A fitted model's guesses for real and hypothetical materials:

compound & functional & remark & effective workfunction Φ$_{eff}$ [eV] \\
\hline
Sr$_3$Ti electrode on a-HfO$_2$ & ML-DFT (r2SCAN) & a learned potential made the glass; this method failed a lab check & 3.25 \\